# Machine-learning estimates for possibly hypothetical materials (not first-principles results)

Nb<sub>2</sub>Se(001)/TaMoN(001) by ML-r2SCAN+rVV10 (remark: this method failed a lab check) → interfacial work of separation 1.3 J/m^2
SnSe<sub>2</sub>(0001)/AgInTe<sub>2</sub>(110) by ML-r2SCAN+rVV10 (remark: this method failed a lab check) → interfacial work of separation 0.2 J/m^2
I-42d ZnGeP2(101) on R3m BaTiO3(11-20) by ML-r2SCAN+rVV10 (remark: this method failed a lab check) → interfacial work of separation 0.8 J/m^2
P6_3/mmc Al5C3N (0001) on an I-42m Cu2ZnGeS4 (001) substrate by ML-r2SCAN+rVV10 (remark: this method failed a lab check) → interfacial work of separation 0.8 J/m^2